| Crystal | Symmetry | Case | Method | Remark | Result |
|---|---|---|---|---|---|
| Ag2PdO3 | P2_12_12_1, orthorhombic | Ag diffusion via vacancies, ion charge: 1, path: the easiest | ML-r2SCAN on a learned potential's paths | - | migration barrier 0.39 eV |
| LiSiF5 | C2/c, monoclinic | - | ML-PBE0 | - | static dielectric constant 4.89 |
| HfTe2/monolayer GaTe junction | - | - | ML-r2SCAN+rVV10 with HSE06 band edges | this method failed a lab check | electron barrier 1.28 eV |
| VS2/monolayer PtTe2 junction | - | - | ML-r2SCAN+rVV10 | - | unrelaxed work of separation 0.34 J/m² |
| Fm-3m Pt(111) on Fd-3m PrMg2(111) | - | - | ML-r2SCAN+rVV10 | this method failed a lab check | work of separation 4.29 J/m² |
| GaNbO4 | C2/m, monoclinic | substitutional W impurity at the Nb site | ML-HSE06 | further charges may be stable | transition level above valence band (+1/0) 4.06 eV |
| Hg3Nb2(SO4)F10 | Fdd2 | - | ML-HSE06 | - | predicted band gap 3.48 eV |
| MgSc2V2O8 | C2, monoclinic | - | ML-r2SCAN+U | - | hole mass 7.5 m_e |